ML-r2SCAN predicts that the SiO2–Cd3Rh interface (remark: a learned potential made the glass) has a work of separation with slabs frozen at the interface geometry of 0.17 J m⁻². ML-r2SCAN gives Nb3Au on amorphous SiO2 (remark: a learned potential made the glass) a work of separation with slabs frozen at the interface geometry of 1.05 J m⁻². ML-r2SCAN gives largely disordered ZnMo on amorphous HfO2 (remark: a learned potential made the glass) a work of separation with slabs frozen at the interface geometry of 1.94 J m⁻². ML-r2SCAN predicts that crystalline HfThN2 on amorphous HfO2 (remark: a learned potential made the glass) has a work of separation with slabs frozen at the interface geometry of 2.41 J m⁻². ML-r2SCAN gives the Al2O3–Mg3Sb interface (remark: a learned potential made the glass) a work of separation with slabs frozen at the interface geometry of 1.66 J m⁻². ML-r2SCAN predicts that the ZrO2–TaPt interface (remark: a learned potential made the glass) has a work of separation with slabs frozen at the interface geometry of 3.27 J m⁻². ML-r2SCAN predicts that the Al2O3–RuTi interface, with 4.5 O/nm² at the interface (remark: a learned potential made the glass) has a work of separation with slabs frozen at the interface geometry of 3.06 J m⁻². ML-r2SCAN gives the ZrO2–Nb3W interface (remark: a learned potential made the glass) a work of separation with slabs frozen at the interface geometry of 3.39 J m⁻². ML-r2SCAN predicts that the Al2O3–largely disordered Tl3Mg interface (remark: a learned potential made the glass) has a work of separation with slabs frozen at the interface geometry of 0.91 J m⁻². ML-r2SCAN gives the Al2O3–crystalline Ta3ZrC4 interface, with 2 O/nm² at the interface (remark: a learned potential made the glass) a work of separation with slabs frozen at the interface geometry of 3.08 J m⁻². ML-r2SCAN predicts that the ZrO2–Au3Cd interface (remark: a learned potential made the glass) has a work of separation with slabs frozen at the interface geometry of 0.70 J m⁻². ML-r2SCAN gives the SiO2–crystalline TiWN2 interface (remark: a learned potential made the glass) a work of separation with slabs frozen at the interface geometry of 1.07 J m⁻². ML-r2SCAN predicts that crystalline Zr3WC4 on amorphous Al2O3 with 2 O/nm² between them (remark: a learned potential made the glass) has a work of separation with slabs frozen at the interface geometry of 2.94 J m⁻². ML-r2SCAN gives the ZrO2–Ir3Si interface (remark: a learned potential made the glass) a work of separation with slabs frozen at the interface geometry of 1.92 J m⁻². ML-r2SCAN predicts that the HfO2–largely disordered Al3Ir interface, with 7 O/nm² at the interface (remark: a learned potential made the glass) has a work of separation with slabs frozen at the interface geometry of 3.44 J m⁻². ML-r2SCAN gives the Al2O3–crystalline Hf3Al interface, with 7 O/nm² at the interface (remark: a learned potential made the glass) a work of separation with slabs frozen at the interface geometry of 2.47 J m⁻². ML-r2SCAN predicts that the HfSiO4–crystalline Ta3Zr interface (remark: a learned potential made the glass) has a work of separation with slabs frozen at the interface geometry of 2.58 J m⁻². ML-r2SCAN predicts that the Al2O3–Ir3La interface (remark: a learned potential made the glass) has a work of separation with slabs frozen at the interface geometry of 1.98 J m⁻². ML-r2SCAN predicts that the ZrO2–BiPb interface (remark: a learned potential made the glass) has a work of separation with slabs frozen at the interface geometry of 0.21 J m⁻². ML-r2SCAN gives the Al2O3–Au3Mn interface (remark: a learned potential made the glass) a work of separation with slabs frozen at the interface geometry of 0.69 J m⁻². ML-r2SCAN gives the HfSiO4–Au3La interface, with 4.5 O/nm² at the interface (remark: a learned potential made the glass) a work of separation with slabs frozen at the interface geometry of 2.31 J m⁻². ML-r2SCAN predicts that AuTi on amorphous ZrO2 (remark: a learned potential made the glass) has a work of separation with slabs frozen at the interface geometry of 3.03 J m⁻². ML-r2SCAN gives the Al2O3–crystalline NbRu interface, with 4.5 O/nm² at the interface (remark: a learned potential made the glass) a work of separation with slabs frozen at the interface geometry of 2.46 J m⁻². ML-r2SCAN predicts that crystalline Mo3HfN4 on amorphous HfSiO4 with 7 O/nm² between them (remark: a learned potential made the glass) has a work of separation with slabs frozen at the interface geometry of 2.43 J m⁻². ML-r2SCAN gives the HfO2–TaTl interface, with 2 O/nm² at the interface (remark: a learned potential made the glass) a work of separation with slabs frozen at the interface geometry of 1.58 J m⁻². ML-r2SCAN gives the HfO2–crystalline V3MoC4 interface, with 2 O/nm² at the interface (remark: a learned potential made the glass) a work of separation with slabs frozen at the interface geometry of 2.45 J m⁻². ML-r2SCAN predicts that the Al2O3–crystalline HfW interface (remark: a learned potential made the glass) has a work of separation with slabs frozen at the interface geometry of 3.88 J m⁻². ML-r2SCAN predicts that the ZrO2–Pt3Fe interface (remark: a learned potential made the glass) has a work of separation with slabs frozen at the interface geometry of 1.67 J m⁻². ML-r2SCAN gives the HfO2–largely disordered SrZr interface, with 4.5 O/nm² at the interface (remark: a learned potential made the glass) a work of separation with slabs frozen at the interface geometry of 3.41 J m⁻². ML-r2SCAN predicts that C3Ir on amorphous SiO2 (remark: a learned potential made the glass) has a work of separation with slabs frozen at the interface geometry of 0.74 J m⁻². ML-r2SCAN predicts that the ZrO2–GaHf interface (remark: a learned potential made the glass) has a work of separation with slabs frozen at the interface geometry of 2.77 J m⁻². ML-r2SCAN predicts that the Al2O3–Be3Os interface (remark: a learned potential made the glass) has a work of separation with slabs frozen at the interface geometry of 3.06 J m⁻².